Approximate values from a learned model (not simulated directly).

With ML-r2SCAN+rVV10, we obtain for Ba$_{7}$Hf$_{4}$AgC$_{3}$O$_{3}$ in I4/mmm a Poisson ratio of 0.264.
With ML-r²SCAN, we obtain for La$_{2}$MgRh$_{16}$ in R3m a hydrostatic bulk modulus of 190 GPa.
Calculations on CoPdSiIn in F-43m with ML-r²SCAN yield a mean interband ε2 from 800 to 2500 nm of 20.0.
Calculations on Ba2Y2Ni3 in R-3m with ML-r²SCAN yield a permittivity at 633 nm (ε1) of -1.1.